Q: What does ML-r²SCAN+rVV10 give for K$_6$Ni$_3$Sb$_2$P$_4$ in Cmcm (temperature: 300)?
A: The isotopically pure average lattice thermal conductivity at 300 K (r2SCAN, BTE) is 0.9 W/(m·K).

Task: estimate the ML-r²SCAN+rVV10 result for Ca$_4$MnTe$_5$ in I4/mmm (at 300 K).
Answer: lattice thermal conductivity without isotope scattering 4 W/(m·K)